ML estimates for real and hypothetical materials (not calculations):

Crystal; Symmetry; Method; States at the Fermi level [per eV per atom]
barium aluminum tin selenide Ba2AlSnSe5; P-3m1; ML-r2SCAN+rVV10; 0.218
Y-Ni-Pd-Sn compound YNiPdSn; F-43m; ML-DFT-r2SCAN; 0.573
TiV2Ru; P4/mmm; ML-DFT-r2SCAN; 0.689
La-Sc-Co-Ga compound LaScCo2Ga2; P-3m1; ML-DFT-r2SCAN; 0.72